Surrogate-model predictions

germanium, Li atom at an interstitial site beside substitutional Br on the Ge sublattice by ML-predicted HSE06 -> pair binding energy at total charge +2 0.19 eV
α-quartz SiO2, complex of P on the Si site and a Te atom occupying an O site by ML-predicted HSE06 (remark: shallow levels aren't counted) -> ε(+2/+1) referenced to the valence band edge 0.46 eV
polar orthorhombic HfO2, C_O-Na_Hf complex by ML-HSE06 -> complex binding energy for total charge -2 1.29 eV
tetragonal germanium dioxide, complex formed by a nitrogen dopant on an oxygen site and a vanadium interstitial defect by ML-HSE06 (remark: shallow levels aren't counted) -> (+1/0) charge transition level above the VBM 3.32 eV
α-Al2O3, N_O-Sn_Al pair by ML-predicted HSE06 (remark: shallow levels aren't counted) -> +4/+2 level relative to the VBM 0.52 eV
cubic GaAs, single C atom replacing Ga adjacent to a single Li atom replacing Ga by ML-estimated HSE06 -> binding energy for all-neutral constituents 1.95 eV
sinoite (Si2N2O), S-on-N substitution immediately neighbouring a single C atom replacing N by estimated HSE06 (remark: shallow levels aren't counted) -> transition level above valence band (0/-2) 5.62 eV
A-La2O3, C substituting for O and substitutional C on the O site side by side by ML-estimated HSE06 (remark: shallow levels aren't counted) -> position of the 0/-1 level above the VBM 4.06 eV
C (Fd-3m), vacancy-mediated S diffusion, diamond-cubic, on C's site, paired with a vacancy of C, charge -2 by ML-r2SCAN -> migration enthalpy 7.53 eV
bixbyite In2O3, nearest-neighbor pair of interstitial Mn and O in place of one In atom by ML-HSE06 -> energy released by the reaction O_In(+1) + Mn_i(+1) → O_In–Mn_i(+2) 2.58 eV
SiC, Co interstitial in charge state +3, 3C by estimated r2SCAN -> migration barrier 3.42 eV
zinc-blende SiGe (F-43m), Ta on Si's site next to a vacancy of Si, an ordered alloy by ML-predicted HSE06 -> reaction energy gain for Ta_Si(+1) + v_Si(0) → Ta_Si–v_Si(+1) 0.44 eV
ZnTe, +1 state of interstitial As, zinc-blende by ML-estimated r2SCAN -> rate-limiting migration barrier 0.54 eV
Ga2O3, Re on the Ga site paired with a Ga vacancy carrying total charge -1, β-phase by ML-estimated HSE06 -> long-range migration barrier 3.17 eV
diamond cubic Si (Fd-3m), complex of N on the Si site and a Mn interstitial by ML-predicted HSE06 -> binding energy of the neutral pair 2.29 eV
rock-salt MgO, nearest-neighbour configuration of N at a site normally held by O and the Cl-on-O substitution by ML-predicted HSE06 (remark: shallow levels aren't counted) -> +1/0 level below the conduction band minimum 4.41 eV